Surrogate-model predictions

Within ML-predicted HSE06, the 0 state of the Lu_Si–V_Si complex in 3C-SiC is found to have a kinetic barrier to long-range diffusion of 5.77 eV.
Within ML-estimated r2SCAN, interstitially diffusing As in the +1 charge state in monoclinic HfO2 is found to have a diffusion barrier of 2.77 eV.
Within estimated r2SCAN, the +1 state of N on interstitial sites in Y2O3 (Ia-3) (bixbyite) is found to have a rate-limiting migration barrier of 1.82 eV.
Within estimated r2SCAN, interstitially diffusing Cr carrying total charge +3 in C (diamond-cubic) is found to have a rate-limiting migration barrier of 2.13 eV.
Interstitial Ge atoms with charge +2 in zinc-blende CdTe was studied in estimated r2SCAN, where its migration barrier equals 0.79 eV.
Within surrogate HSE06, migration of interstitial beryllium in ZrO2 (P42/nmc) (tetragonal, charge +2) is found to have a migration barrier of 1.06 eV.
Within ML-r2SCAN, interstitial hydrogen diffusion in BAs (F-43m) (zinc-blende, charge -1) is found to have a migration barrier of 1.26 eV.
Within ML-HSE06, migration of interstitial gallium in ZnTe (F-43m) (zinc-blende, charge +1) is found to have a migration enthalpy of 0.97 eV.
Mobile interstitial Ta carrying total charge +1 in GaAs (zinc-blende) was studied in ML-HSE06, where its migration energy equals 1.62 eV.
W migration by the interstitial mechanism in Al2O3 (R-3c) (corundum, charge +3) was studied in ML-estimated HSE06, where its activation energy for migration equals 3.33 eV.
Within estimated HSE06, silver migration by the interstitial mechanism in GaN (P63mc) (wurtzite, charge +1) is found to have a migration barrier of 0.88 eV.
Within estimated r2SCAN, the -1 state of the interstitial As atom in LaAlO3 (rhombohedral) is found to have a migration barrier of 0.98 eV.
Within ML-predicted r2SCAN, the -2 state of the interstitial Se atom in rock-salt MgO is found to have an activation energy for migration of 1.46 eV.